Estimates, from a fitted model

Columns: ML-estimated lattice component of the thermal conductivity [W/(m K)]; ML-estimated formation enthalpy [eV/atom]; ML-estimated melting point [K]; ML-estimated linear thermal expansion coefficient [ppm/K]; ML-estimated atomic volume [Å³ per atom]
Sr2MgAs1.9N0.1 (Cmc21) 1.52, -1.14, 1500, 14, 27.9
ZrTl2EuO4 (C2/c, monoclinic) 1.72, -2.50, 1500, 13, 17.29
CaEuMg2AgSb3 1.34, -0.84, 1300, 15, 27.5
Ba5Al2As6 0.99, -1.15, 1600, 14, 31.2
NbCoSi 21.0, -0.70, 2100, 8, 13.44
K6TlSb4 (C2/c, monoclinic) 0.416, -0.50, 870, 31, 37.8
NiSi0.95Ge0.05 7.5, -0.43, 1200, 12, 12.14
MnSb6Se3S7 0.91, -0.36, 840, 15, 24.5